Every entry in this file is a machine-learned estimate of what the listed functional would return, not a calculated or measured result. Some random noise has been added.

What does ML-r2SCAN+rVV10 give for the relaxed adhesion energy (work per area to split the interface, minimized over which surface keeps the impurity) of Os(0001) deposited over 7.0e14 atoms/cm² of B on rutile-type GeO2(110) (remark: this method failed a lab check: a work of adhesion's change between two substrates)? 2.0 J/m2.
Going by ML-HSE06, the binding energy (separated minus paired, all defects neutral) for the nearest-neighbour pair of the Li_Ge substitutional defect and the La-on-Si substitution in SiGe (F-43m) should be 3.38 eV.
Note that the ML-HSE06 binding energy (energy released when two neutral defects form a neutral pair) for a complex of an adsorbed N atom and H substituting for Se at nearest-neighbour separation in monolayer WSe2 is about 3.5 eV.
Entry for the Br-on-Sb substitution as a nearest neighbour of Si at a site normally held by Sb in zinc-blende GaSb: ML-HSE06 binding energy (drop in energy from two distant neutral defects to one neutral pair) = 0.87 eV.
Applied to the Re-on-Al substitution in the first coordination shell of one Zn atom in an interstitial position in α-Al2O3 (remark: all defects neutral), ML-HSE06 gives the pairwise binding energy as 1.8 eV.
Based on ML-HSE06, the defect-pair binding energy (all species neutral, positive for attraction) for one Mo atom in place of a host Si atom paired with the In-on-Si substitution at nearest-neighbour distance in silicon is estimated at about 0.3 eV.
Note that the ML-HSE06 neutral complex binding energy for the first-neighbour pair formed by a single Ta atom replacing Si and Ag at an interstitial site in β-Si3N4 is 1.1 eV.
Based on ML-r2SCAN, the dopant segregation energy (positive if the dopant prefers the semiconductor interior to every interface site) for the WGe2 (MoSi2 type)/Si(001) heterointerface hosting one Li atom in an interstitial position (remark: an idealized interface) is estimated at -0.88 eV.
ML-HSE06 neutral complex binding energy for the first-neighbour pair formed by Te on the S sublattice and interstitial F in ZnS: 0.6 eV.
At the ML-r2SCAN level, the interface segregation energy for the Pt_i defect at the interface between RhSi and Si(001) (remark: an idealized interface) is -2.0 eV.
For the relaxed separation energy per unit area for the Pd(111)/CrB-type VB(111) stack with 0.88 ML of F between the layers (remark: not checked against measurements), the ML-r2SCAN value is 0.29 J/m².
The entry for the Al_Si substitutional defect where AuGa meets SiGe(110) (remark: an idealized interface) records the ML-r2SCAN segregation energy (final minus initial energy as the dopant leaves the semiconductor interior for the best interface site) as -0.89 eV.
